Note: every value here is a machine-learned estimate of the named method's result; none was calculated or measured. Some random noise has been added.

The predicted binding energy E_b for neutral defects (positive means attraction) for the sulfur–oxygen complex (S_{Si}–O_{Si}) in Si-I, using ML-predicted DFT-HSE06, is 1.8 eV.
The short answer is that the ML-predicted DFT-HSE06 complex binding energy (neutral defects, isolated defects minus complex) for O_Si–W_i in diamond cubic Si is about 2.1 eV.
Using ML-predicted DFT-r2SCAN, we find that the relaxed separation energy per unit area for Cu (111) in contact with FeSi-type RhSi (001) across an interface containing 8.0 atoms of nitrogen per square nanometre (remark: not checked against measurements) is 1.20 J/m^2.
With ML-predicted r2SCAN+rVV10, the interfacial work of separation for Au (111) bonded to rutile-type RuO2 (110) with oxygen at a dose of 6.8e14 cm^-2 in between (remark: this method has passed no lab check, and failed one on pairs that react) is 1.6 J/m^2.
In the ML-predicted DFT-r2SCAN description of aluminum substituting for Ge sitting between the Mo film and the Ge (110) surface (remark: an idealized interface), the interfacial segregation energy (energy at the preferred interface site, taking the semiconductor interior as zero) is -0.7 eV.
System: the cobalt interstitial at an interface site in the a-B0.9Hf0.1O1.55/Si (100) stack (remark: an idealized interface; a learned potential made the glass); functional: ML-predicted DFT-r2SCAN; segregation energy (final minus initial energy as the dopant leaves the semiconductor interior for the best interface site): -0.31 eV.
Within the ML-predicted DFT-r2SCAN approximation, the segregation energy per atom (most stable interface position minus a position inside the semiconductor) for nitrogen on a host lattice site at the boundary between SiGe (100) and a film of Rh2Ge (remark: an idealized interface) takes the value about -2.0 eV.
For the bulk-to-interface segregation energy for an extra zirconium atom between lattice sites in the interfacial region of ZrSi2/Ge (100) (remark: an idealized interface), the ML-predicted DFT-r2SCAN value is -2.9 eV.
The dopant segregation energy (best interface site relative to the semiconductor interior, negative if the interface is preferred) for the lithium interstitial at the interface of Mo2C (ζ-Fe2N type) on SiGe (100) (remark: an idealized interface), according to ML-predicted DFT-r2SCAN, is -1.5 eV.
If you need the interfacial work of separation for TiN (001)/TiSi2 (001) (C49 type) with boron impurities at 7.4e14 cm⁻² between film and substrate (remark: this method has passed no lab check, and failed one on pairs that react), ML-predicted r2SCAN+rVV10 gives 2.31 J/m^2.
The ML-predicted DFT-r2SCAN prediction for the interface segregation energy of an interface between La and Ge (100) containing indium at a site normally held by Ge (remark: an idealized interface) is -1.6 eV.
Q: What is the ML-predicted DFT-HSE06 E_b for neutral pair from neutral constituents (energy cost of separating the pair) for the Ta interstitial adjacent to Al-site Cu (Ta_{i}–Cu_{Al}) in theta-alumina? A: 7.3 eV.
The interstitial detachment energy (cost of moving the added interstitial far from the cluster, all species neutral) obtained with ML-predicted DFT-HSE06 for interstitial oxygen attached to the vacancy-centred Te2V cluster in diamond cubic Si (Fd-3m) is about 2.50 eV.
The ML-predicted r2SCAN+rVV10 number for the interfacial work of separation of the Pb (001)/ζ-Fe2N-type Mo2C (101) junction incorporating 3.9e14 manganese atoms per square centimetre (remark: this method has passed no lab check, and failed one on pairs that react) is 2.3 J/m^2.
The entry for the Mo(i)-Sb(Si) complex in Si records the ML-predicted DFT-HSE06 pair binding energy (positive if bound) for neutral pair from neutral constituents as about 0.35 eV.
The table lists the ML-predicted DFT-r2SCAN dopant segregation energy (best interface site relative to the semiconductor interior, negative if the interface is preferred) for gallium occupying one Ge site at the plane of contact between CoSi (FeSi type) and Ge (100) (remark: an idealized interface) as -0.81 eV.
The ML-predicted r2SCAN+rVV10 functional places the relaxed interfacial work of separation for Co (0001) on B-type pentoxide-type Ta2O5 (100) with 0.13 ML of sulfur where the two meet (remark: this method failed a lab check: a work of adhesion's change between two substrates) at 0.6 J/m^2.
Property: relaxed work of separation; system: the interface between Bi (0001) and ZrO2 (101) (tetragonal zirconia type) containing boron at a coverage of 1.86 ML (remark: not checked against measurements); ML-predicted DFT-r2SCAN value: about 0.70 J/m^2.
